Machine-learning estimates, not calculations

| Crystal | Functional | Remark | Interface separation energy [J/m^2] |
|---|---|---|---|
| orthorhombic NiSb2(010) on top of orthorhombic YScO3(100) | ML-predicted r2SCAN+rVV10 | this method failed a lab check: work of separation | 0.88 |
| cubic ZrRh3(110) on top of hexagonal TaS2(0001) | ML-predicted r2SCAN+rVV10 | - | 2.27 |
| hexagonal LiO(10-12) on top of cubic DyNiSb(110) | ML-predicted r2SCAN+rVV10 | - | 3.45 |
| tetragonal TiAl(101) on top of cubic Mg2Si(111) | ML-predicted r2SCAN+rVV10 | this method failed a lab check: work of separation | 1.49 |
| hexagonal WB2(0001) on top of hexagonal ThIr5(10-10) | ML-predicted r2SCAN+rVV10 | - | 5.53 |
| orthorhombic BaZnOS(001) on top of orthorhombic BiCuS2(001) | ML-predicted r2SCAN+rVV10 | - | 0.67 |
| cubic OsSi(110) on top of cubic Ge(110) | ML-predicted r2SCAN+rVV10 | - | 2.6 |
| P-3m1 Sb2Te(0001) on R-3 ZnTiO3(0001) | ML-predicted r2SCAN+rVV10 | this method failed a lab check: work of separation | 0.41 |
| cubic Pt(111) on top of hexagonal CuAlO2(11-20) | ML-predicted r2SCAN+rVV10 | this method failed a lab check: work of separation | 1.69 |
| cubic Ta3Al2C(110) on top of cubic AgBr(110) | ML-predicted r2SCAN+rVV10 | this method failed a lab check: work of separation | 1.69 |
| tetragonal HfO2(001) on top of tetragonal BiOF(001) | ML-predicted r2SCAN+rVV10 | - | 1.33 |
| Pm-3m ScRh3(111) on Fddd TiSi2(001) | ML-predicted r2SCAN+rVV10 | - | 4.85 |
| rhombohedral SnSb2Te4(0001) on top of cubic Cu2O(111) | ML-predicted r2SCAN+rVV10 | - | 0.81 |
| cubic HfB12(111) on top of cubic LaRu2(111) | ML-predicted r2SCAN+rVV10 | - | 4.64 |
| cubic ZnAl2S4(111) on top of rhombohedral RbDyO2(0001) | ML-predicted r2SCAN+rVV10 | - | 0.82 |
| cubic ZnFe2O4(100) on top of cubic SrO(100) | ML-predicted r2SCAN+rVV10 | - | 1.3 |
| Pnnm PtGe2(110) on C2/m Nb2Se(001) | ML-predicted r2SCAN+rVV10 | - | 1.11 |
| orthorhombic TaB(001) on top of tetragonal TiSb2(101) | ML-predicted r2SCAN+rVV10 | - | 2.95 |
| hexagonal Sr(10-10) on top of hexagonal Cd(10-10) | ML-predicted r2SCAN+rVV10 | - | 1.45 |
| Fd-3m NdPt2(110) on I41/a AgTcO4(001) | ML-predicted r2SCAN+rVV10 | this method failed a lab check: work of separation | 2.41 |
| Im-3m Nb(110) on P63/mmc AuSn(0001) | ML-predicted r2SCAN+rVV10 | - | 3.31 |
| Im-3m Li(110) on Pm-3m CsCl(100) | ML-predicted r2SCAN+rVV10 | this method failed a lab check: work of separation | 0.44 |
| Pcca BiGaO3(001) on R-3 MgTiO3(01-12) | ML-predicted r2SCAN+rVV10 | - | 1.62 |
| cubic MgCu2(100) on top of cubic Na(110) | ML-predicted r2SCAN+rVV10 | - | 1.28 |